Neural-network predictions for known or invented materials (not calculations)

With ML-DFT-r2SCAN, we obtain for HfZrGaP (space group P-6m2) a states at Fermi level with spin-orbit coupling of 0.342 per eV per atom.
With ML-DFT-r2SCAN, we obtain for TaNbB (space group P-62m, no. 189) a states at Fermi level with spin-orbit coupling of 0.443 per eV per atom.
Calculations on Ti4RuGa (space group C2/m, no. 12) with ML-DFT-r2SCAN yield a states at Fermi level with spin-orbit coupling of 0.626 per eV per atom.
With ML-DFT-r2SCAN, we obtain for V4WPd5 (space group P4/mmm, no. 123) a states at Fermi level with spin-orbit coupling of 0.79 per eV per atom.